ML estimates for known or invented materials (not first-principles results)

We ran ML-DFT (r2SCAN) on the (10-11) surface of Ac2HfH7 in P-3m1 and found that its workfunction is 2.6 eV.

When a (10-17)-oriented rhombohedral TiAgAs2 surface in R-3m is calculated with ML-DFT (r2SCAN), the workfunction is 4.8 eV.

When a (011)-oriented orthorhombic KMg5Pt2 surface in Immm is calculated with ML-DFT (r2SCAN), the workfunction is 2.7 eV.

When the (112) surface of VZnGa in P4/nmm is calculated with ML-DFT (r2SCAN), the workfunction is 4.3 eV.